Approximate values from a learned model (not first-principles results):

At the ML-r2SCAN level, SrIr2Al5 [Immm] shows a second-order elastic constant C<sub>13</sub> of 39 GPa.